Output of a DFT surrogate for real and hypothetical materials (not simulated directly):

When β-Al1.25In0.25Ga0.5O3/β-Al1.25Ga0.75O3 on β-Al0.25Ga1.75O3(010) is calculated with an ML model of a dielectric-dependent hybrid + SOC (remark: this method failed a lab check), the E_c(β-Al1.25Ga0.75O3) - E_c(β-Al1.25In0.25Ga0.5O3) is 0.57 eV. We ran ML-r2SCAN on MgAu2Br8 (P21/c) (temp. 300 K) and found that its lattice thermal conductivity without isotope scattering is 0.51 W/(m K).